ML-r2SCAN+rVV10 predicts that 1L-PtTe2 in contact with Au(100) has an unrelaxed work of separation W_sep of 1.06 J/m².